Estimated by a model fitted to DFT

orthorhombic LaScO₃(001) grown on tetragonal LaCuOS(102)
functional: ML-estimated r2SCAN+rVV10
work of separation per unit area: 1.02 J/m2

cubic LaPt₂(110) grown on cubic RhSi(110)
functional: ML-estimated r2SCAN+rVV10
work of separation per unit area: 3.15 J/m2